These notes report only estimates from a machine-learned model of what the named methods would give, not calculations or measurements. Some random noise has been added.

Next is interstitial H next to interstitial Ni in 3C-SiC (F-43m), where ML-estimated HSE06 hybrid DFT puts the binding energy (positive if they attract) (between neutral defects) at about 1.51 eV.
If ML-estimated HSE06 hybrid DFT is used for a pair made of an interstitial Ti atom and an interstitial Zr atom in cuprite copper(I) oxide, the resulting binding energy (positive if they attract) (between neutral defects) is 1.0 eV.
In this work, the binding energy of the complex for neutral defects (positive = bound) for a nearest-neighbor Br<sub>O</sub>–F<sub>i</sub> pair in B4 zinc oxide at the ML-estimated HSE06 hybrid DFT level is 1.6 eV.
The entry for a missing As atom adjacent to a substitutional Sc impurity at the B site in cubic BAs (F-43m) records the ML-estimated HSE06 hybrid DFT complex binding energy for neutral defects (> 0 is attractive) as 3.51 eV.
Modelling an O vacancy defect neighboring Pd incorporated on the Hf sublattice (v_{O}–Pd_{Hf}) in m-HfO2 with ML-estimated HSE06 hybrid DFT, one finds that the pairing energy (neutral defects, positive means attraction) is about 4.41 eV.
The ML-estimated HSE06 hybrid DFT value of the pairing energy (isolated neutral defects minus neutral pair, positive if bound) for 1L MoSe2 in which the Mo monovacancy has captured a single Al adatom is about 4.73 eV.
For a tin–aluminum defect pair (Sn_Al–Al_i) in zinc-blende aluminum arsenide, the ML-estimated HSE06 hybrid DFT binding energy (positive if they attract) (between neutral defects) is -0.10 eV.
Question: For a N–N defect pair (N_O–Nᵢ) in rutile SnO₂, what is the binding energy (positive if they attract) (between neutral defects) in ML-estimated HSE06 hybrid DFT? Answer: about 2.93 eV.
